SnMnY₂O₆ (R3, #146) was studied in ML-r2SCAN+U and HSE06, where its strongest IR peak position equals 374 1/cm.

Within ML-r2SCAN meta-GGA, Ag₂SiF₆ (P321, #150) is found to have a strongest IR peak position of 707 1/cm.